Estimates, from a fitted model

# ML-estimated specific resistance [μΩ·cm]; ML-estimated formation enthalpy [eV/at.]; ML-estimated bulk modulus B [gigapascals]
P63/mmc LaMoBi3 is 140, -0.39, 64
praseodymium cadmium antimonide Pr$_{10}$Cd$_6$Sb$_{13}$ (C2/m, no. 12) is 130, -0.9, 54
lutetium osmium silicide LuOs$_3$Si$_2$ is 140, -0.54, 240
potassium germanide K$_{24}$Ge$_{136}$ is 110, -0.08, 54
lanthanum thallium antimonide LaTl$_2$Sb$_2$ is 80, -0.56, 45
BaNi$_2$Ge$_2$ is 69, -0.54, 57
intermetallic TiCrAu$_2$ (Fm$\bar{3}$m, no. 225) is 61, -0.27, 150
hafnium chromium germanide HfCrGe is 160, -0.54, 140
BaCuSi5Ge6 is 67, -0.12, 70
yttrium silicide Y$_4$Si$_3$ is 130, -0.8, 79
intermetallic EuFe$_5$ is 59, 0.02, 100
strontium carbide Sr$_3$C is 52, -0.07, 18
neodymium gallium arsenide Nd$_2$GaAs$_3$ is 170, -1.2, 80
cerium nickel gold carbide CeNi$_2$Au$_2$C is 77, -0.32, 130
Pm-3n Ca3Sn13Pd4 is 52, -0.53, 70
intermetallic TmGaPt is 52, -1.1, 120